Machine-learned estimates follow: all values approximate what the named method would give, and none is a calculation or measurement. Some random noise has been added.

The value we adopt for the estimated HSE06 association energy (energy released on pairing, with all species neutral) of an extra Au atom between lattice sites and the Li_i defect side by side in wurtzite ZnO is about 1.48 eV.
Here the binding energy for one Mo atom in an interstitial position as a nearest neighbour of vanadium occupying one Ti site in tetragonal SrTiO3 (remark: all defects neutral) is given by estimated HSE06 as 1.11 eV.
Modelling the 1NN complex of the Pd_i defect with an interstitial Sc atom in TiO2 (I41/amd) with estimated HSE06, one finds that the binding energy (cost of moving the two defects far apart, all species neutral) is 0.51 eV.
The pair binding strength (energy by which the neutral pair lies below its separate neutral constituents) that estimated HSE06 assigns to zinc-blende InP containing an interstitial Pd atom and the Ga-on-In substitution as nearest neighbours is about 0.20 eV.
Estimated HSE06 | S at a site normally held by O and the C_O substitutional defect on neighbouring sites in wurtzite BeO | neutral binding energy (referenced to the two isolated neutral defects, positive if pairing is favoured) | 1.8 eV
At the estimated HSE06 level, the pair binding energy (energy of the isolated neutral defects minus that of the neutral pair) for a single Cl atom replacing O as a nearest neighbour of the Ag interstitial in SnO is 0.0 eV.
The estimated HSE06 prediction for the pairing energy (isolated neutral defects minus neutral pair, positive if bound) of one Zn atom adsorbed on the sheet immediately neighbouring the Au_Te substitutional defect in monolayer MoTe2 is 1.5 eV.
Going by estimated HSE06, the defect-pair binding energy for an adsorbed Ag atom and Na substituting for Mo on neighbouring sites in monolayer MoS2 (remark: all defects neutral) should be about 2.38 eV.
Q: What is the estimated HSE06 neutral-state binding energy for an empty N lattice site with Ni occupying one B site as its nearest neighbour in bulk hexagonal BN? A: 4.6 eV.
The entry for Sb substituting for O adjacent to one Au atom in an interstitial position in SiO2 (remark: all defects neutral) records the estimated HSE06 pair binding energy as 1.1 eV.
Applied to a single As atom replacing O paired with H at an interstitial site at nearest-neighbour distance in ZrSiO4 (I41/amd), estimated HSE06 gives the pair binding energy (energy of the isolated neutral defects minus that of the neutral pair) as 2.90 eV.
Result for a complex of the Mn_La substitutional defect and the Ag interstitial at nearest-neighbour separation in hexagonal La2O3 (remark: all defects neutral), estimated HSE06 level, defect-defect binding energy: 2.0 eV.
System: the Cd_Zr substitutional defect next to the Sc_Si substitutional defect in ZrSiO4 (I41/amd); functional: estimated HSE06; pair dissociation energy (energy needed to split the neutral pair into isolated neutral defects): -0.3 eV.
Going by estimated HSE06, the pairwise binding energy for monoclinic ZrO2 containing a single Li interstitial and one As atom in place of a host Zr atom as nearest neighbours (remark: all defects neutral) should be about 2.0 eV.
